{"formula": "amorphous Si89Al11 oxynitride with 20% N", "xc": "ML-r2SCAN+rVV10", "remark": "a learned potential made the glass", "formation energy per atom [eV atom⁻¹]": -2.5}
{"formula": "Ba2(OH)2BrCl", "sg": "P3m1", "xc": "ML-r2SCAN", "estimated band gap [eV]": 5.0}
{"formula": "P63/mmc CuS(0001) on Pca21 ZrO2(100)", "xc": "ML-r2SCAN+rVV10", "remark": "this method failed a lab check", "ideal work of separation [J/m2]": 0.8}
{"formula": "PdAl3", "sg": "#62", "case": "(1 2 1) facet", "xc": "ML-r2SCAN", "work function [eV]": 4.3}
{"formula": "LaSc0.5In0.5O3/Ba0.5Sr0.5Zr0.75Sn0.25O3 on PbHf0.25Sn0.75O3(001)", "xc": "an ML model of a dielectric-dependent hybrid + SOC", "remark": "this method failed a lab check", "hole barrier from LaSc0.5In0.5O3 into Ba0.5Sr0.5Zr0.75Sn0.25O3 [eV]": 0.5}
{"formula": "Zn0.1875Cd0.125Mg0.6875S/MgS0.3125Se0.4375Te0.25 on InAs(110)", "xc": "ML-HSE06 + SOC", "remark": "this method failed a lab check", "electron barrier from Zn0.1875Cd0.125Mg0.6875S into MgS0.3125Se0.4375Te0.25 [eV]": 0.4}
{"formula": "amorphous Ge28Sb19S53", "xc": "ML-r2SCAN with HSE06's shift", "remark": "a learned potential made the glass; this method failed a lab check", "estimated optical band gap E_g from the Tauc plot [eV]": 1.2}
{"formula": "Cd(0001)/1L MoSe2 junction", "xc": "ML-r2SCAN+rVV10 with HSE06 band edges", "remark": "this method failed a lab check", "electron injection barrier [eV]": 0.4}
{"formula": "amorphous Zr41S29Te30", "xc": "ML-r2SCAN+rVV10", "remark": "a learned potential made the glass", "Young's modulus [GPa]": 53}
{"formula": "amorphous Ge35B34Ta31 oxide", "xc": "ML-r2SCAN", "remark": "a learned potential made the glass", "static dielectric constant": 8}
{"formula": "NbNi6Pd7", "sg": "#123", "xc": "ML-PBEsol", "E_form [eV atom⁻¹]": -0.1}
{"formula": "Mg3CoIrCuGeSb2", "sg": "#6", "case": "(2 1 -1) facet", "xc": "ML-r2SCAN", "surface energy [J/m2]": 1.0}
{"formula": "TcPb", "sg": "#191", "case": "Va_Tc^0 center, Tc-rich growth conditions", "xc": "ML-r2SCAN", "formation energy [eV]": 0.4}
{"formula": "Al0.25Ga0.75N/Mg0.25Cd0.25Zn0.5O on GaN(0001)", "xc": "ML-HSE06 + SOC", "remark": "this method failed a lab check", "electron barrier from Al0.25Ga0.75N into Mg0.25Cd0.25Zn0.5O [eV]": -0.9}
{"formula": "V2H/InGaAs2(001) interface", "xc": "ML-r2SCAN", "specific interfacial energy [J/m2]": 0.7}
{"formula": "monolayer MoTe2 on CoSi2(110)", "xc": "ML-r2SCAN+rVV10", "W_ad (unrelaxed) [J/m2]": 0.8}
{"formula": "Cl solute in Al at 750 K", "xc": "ML-r2SCAN", "free energy of solute segregation to grain boundaries [eV]": -1.4}
{"formula": "ScPtSb", "sg": "F-43m", "case": "Sb vacancy", "xc": "ML-HSE06", "remark": "further charges may be stable", "charge-state transition level (0/-) referenced to the VBM [eV]": 0.3}
{"formula": "SrMgPtSn2", "sg": "#129", "xc": "ML-r2SCAN", "incompressibility [GPa]": 65}
{"formula": "NaScRe15O32", "sg": "#25", "xc": "ML-B3LYP", "remark": "without LO-TO splitting", "highest phonon wavenumber at q = 0 (without LO–TO splitting) [cm-1]": 845}
{"formula": "Er2Mg10Cu8Rh3", "sg": "#164", "xc": "ML-r2SCAN", "plasma energy [eV]": 4.1}
{"formula": "amorphous Al73Hf27 oxynitride with 20% N", "xc": "ML-r2SCAN+rVV10", "remark": "a learned potential made the glass", "formation energy per atom [eV atom⁻¹]": -2.9}
{"formula": "Ba2Zr3O8", "sg": "P-1", "case": "(011) surface", "xc": "ML-r2SCAN", "surface energy [J/m2]": 0.8}
{"formula": "TaAs3O10", "sg": "#2", "xc": "ML-r2SCAN", "incompressibility [GPa]": 100}
{"formula": "BiInO4", "sg": "#13", "xc": "ML-r2SCAN", "remark": "without LO-TO splitting", "highest phonon wavenumber at q = 0 (without LO–TO splitting) [cm-1]": 662}
{"formula": "Ru(0001) coating on ZrO2-ended BaZrO3(001)", "xc": "ML-r2SCAN+rVV10 with HSE06 band edges", "electron injection barrier [eV]": 1.8}
{"formula": "Li solute in Ag at 400 K", "xc": "ML-r2SCAN", "free energy of solute segregation to grain boundaries [eV]": -0.1}
{"formula": "Fm-3m NbC(100) on Fd-3m MgIn2S4(100)", "xc": "ML-r2SCAN+rVV10", "remark": "this method failed a lab check", "ideal work of separation [J/m2]": 0.9}
{"formula": "AgBiMo2O8", "sg": "I-4m2", "xc": "ML-r2SCAN", "hole effective mass m_p* [m_0]": 3.2}
{"formula": "Co63B20W17 metallic glass", "xc": "ML-r2SCAN", "remark": "a learned potential made the glass", "density (d) [g/cm3]": 11.1}
{"formula": "WSi2(110)/1L ZrS2 junction", "xc": "ML-r2SCAN+rVV10", "W_ad (unrelaxed) [J/m2]": 1.0}
{"formula": "Cu2At4O11", "sg": "#154", "xc": "ML-r2SCAN", "clamped-ion permittivity ε_∞ computed with the r2SCAN functional": 7.4}